Estimates for ideal, clean interfaces

TbAs(100) covered by Cu3Ge(001); surrogate r²SCAN+rVV10; separation work 1.51 J m⁻²